Surrogate-model predictions

{"compound": "P63/mmc Cd(0001) on Pm-3m TiRe(100)", "method": "ML-estimated r2SCAN+rVV10", "interfacial work of separation [J/m2]": 2.84}
{"compound": "cubic PdCu3 (111) on an orthorhombic Cu3Al (100) substrate", "method": "ML-estimated r2SCAN+rVV10", "interfacial work of separation [J/m2]": 3.74}
{"compound": "P-6m2 MoP(10-10) on Pm-3m CsPbCl3(100)", "method": "ML-estimated r2SCAN+rVV10", "remark": "this method failed a lab check: work of separation", "interfacial work of separation [J/m2]": 0.49}
{"compound": "hexagonal MoP (10-10) on a cubic RbCaF3 (100) substrate", "method": "ML-estimated r2SCAN+rVV10", "remark": "this method failed a lab check: work of separation", "interfacial work of separation [J/m2]": 0.38}